Rough figures, taken from calculations and perturbed at random

{"formula": "monoclinic ZrO2", "sg": "P21/c", "case": "Mg on Zr's site next to Si on Zr's site", "xc": "approximate HSE06", "E_b (isolated defects minus complex) for (Mg_Zr-Si_Zr)′′ formed from Mg_Zr′′ + Si_Zr× [eV]": 0.61}
{"formula": "low quartz (silicon(IV) oxide)", "case": "Al_Si–C_O complex", "xc": "approximate HSE06", "E_b (isolated defects minus complex) for (Al_Si-C_O)• formed from Al_Si′ + C_O•• [eV]": 2.74}
{"formula": "β-trisilicon tetranitride", "case": "Ge_Si–Ge_Si complex", "xc": "approximate HSE06", "E_b (isolated defects minus complex) for Fermi energy at mid-gap [eV]": 0.21}
{"formula": "4H-carborundum", "case": "Si_C–N_i complex", "xc": "approximate HSE06", "remark": "Si_C–N_i can rearrange into a lower defect; N_i can rearrange into a lower defect", "E_b (isolated defects minus complex) for (Si_C-N_i)′ formed from Si_C× + N_i′ [eV]": -0.43}
{"formula": "elemental silicon-I", "case": "Ga_Si–Pt_Si complex", "xc": "approximate HSE06", "E_b (isolated defects minus complex) for (Ga_Si-Pt_Si)× formed from Ga_Si′ + Pt_Si• [eV]": 1.04}
{"formula": "CuAu-I ordered In0.5Ga0.5As", "case": "Be_Ga–S_As complex, an ordered alloy", "xc": "approximate HSE06", "E_b (isolated defects minus complex) for neutral defects [eV]": 1.25}
{"formula": "ordered Hf0.5Zr0.5O2", "sg": "Pc", "case": "Al_Hf–W_Hf complex, an ordered alloy", "xc": "approximate HSE06", "E_b (isolated defects minus complex) for (Al_Hf-W_Hf)•• formed from Al_Hf× + W_Hf•• [eV]": 0.52}
{"formula": "β-gallia", "case": "Zr_Ga–H_i complex", "xc": "approximate HSE06", "E_b (isolated defects minus complex) for (Zr_Ga-H_i)× formed from Zr_Ga• + H_i• + 2 e⁻ [eV]": 0.35}
{"formula": "alpha-germanium", "case": "S_Ge–Si_Ge complex", "xc": "approximate HSE06", "E_b (isolated defects minus complex) for (S_Ge-Si_Ge)× formed from S_Ge× + Si_Ge× [eV]": -0.08}
{"formula": "2H-WSe2", "sg": "P63/mmc", "case": "Nb on W's site next to P on Se's site", "xc": "approximate HSE06", "E_b (isolated defects minus complex) for (Nb_W-P_Se)′ formed from Nb_W′ + P_Se× [eV]": -0.07}
{"formula": "BN", "sg": "F-43m", "case": "C on N's site next to S on N's site", "xc": "approximate HSE06", "E_b (isolated defects minus complex) for (C_N-S_N)× formed from C_N′ + S_N• [eV]": 0.85}
{"formula": "wurtzite gallium mononitride", "case": "O_N–N_i complex", "xc": "approximate HSE06", "remark": "the host may rearrange around O_N–N_i(+1)", "E_b (isolated defects minus complex) for (O_N-N_i)• formed from O_N• + N_i× [eV]": 0.13}